These calculated values have been blurred a little, so none is exact

approximate HSE06 run on MgO in Fm-3m, single Al atom replacing Mg adjacent to one Al atom in place of a host Mg atom finished: binding energy, neutral complex from neutral partners = -0.72 eV
approximate HSE06 run on bixbyite In2O3, complex of Mo substituting for In and Zr substituting for In finished: complex binding energy with E_F at mid-gap = -0.88 eV
approximate HSE06 run on anatase TiO2, B on interstitial sites, q = +3 finished: rate-limiting migration barrier (in all three dimensions) = 1.03 eV
approximate HSE06 run on α-Al2O3, Ti_Al substitution beside Mg substituting for Al finished: +1/0 thermodynamic level (from VBM) = 0.47 eV
approximate HSE06 run on bulk 2H-MoS2, F atom occupying a S site beside F in place of one S atom finished: ε(+1/0) referenced to the valence band edge = 0.54 eV
approximate HSE06 run on monoclinic ZrO2, Ga atom occupying a Zr site next to substitutional La on the Zr sublattice (remark: the host may rearrange around Ga_Zr–La_Zr(+1); a lower state of Ga_Zr–La_Zr(+1) may be missing; the host may rearrange around Ga_Zr(+1)) finished: binding energy (positive if they attract) (Ga_Zr(+1) + La_Zr(0) → Ga_Zr–La_Zr(+1)) = 1.59 eV
approximate HSE06 run on wurtzite AlN, Zn on the Al site paired with a missing N atom finished: binding energy of the complex formed via Zn_Al(-1) + v_N(+2) → Zn_Al–v_N(+1) = 2.09 eV
approximate HSE06 run on diamond-cubic Ge in Fd-3m, hydrogen interstitial beside boron replacing a germanium atom finished: neutral-state association energy = 2.2 eV
approximate HSE06 run on α-quartz SiO2, P-on-Si substitution as a nearest neighbour of C occupying one O site finished: association energy for C_O(0) + P_Si(+1) → C_O–P_Si(+1) = 0.83 eV
approximate HSE06 run on HfZrO4 in Pc, Mg on Hf's site next to N on O's site, an ordered alloy (remark: the host may rearrange around N_O(+5); N_O(+5) may not be converged) finished: association energy for Mg_Hf(-2) + N_O(+5) → Mg_Hf–N_O(+3) = 3.01 eV
approximate HSE06 run on h-BN, Si on B's site next to a vacancy of N (remark: Si_B–v_N(0) has rearranged away from the named sites) finished: E_B (neutral) = 4.02 eV
approximate HSE06 run on hexagonal La2O3 in P-3m1, vacancy left by a missing O atom adjacent to Hf substituting for La finished: transition level for +1/-2 relative to the VBM = 4.8 eV
approximate HSE06 run on HfO2 in Pca21, Si substituting for Hf paired with substitutional Sr on the Hf sublattice (remark: some electrons of Si_Hf–Sr_Hf(-4) may be the host's own) finished: -2/-4 thermodynamic level below the CBM = 0.58 eV
approximate r2SCAN run on rock-salt TiN, H in interstitial configuration finished: energy barrier for diffusion (excluding formation) (in all three dimensions) = 0.19 eV
approximate HSE06 run on crystalline InGaZnO4, with Ga and Zn ordered in rows, Li on the Zn sublattice next to a single Al atom replacing Ga finished: binding energy of the neutral pair = 0.05 eV
approximate HSE06 run on bulk 2H-WS2, complex of a single Cl atom replacing S and Ta at a site normally held by W at nearest-neighbour separation finished: stabilization energy of the pair in Cl_S(+1) + Ta_W(-1) → Cl_S–Ta_W(0) = 0.94 eV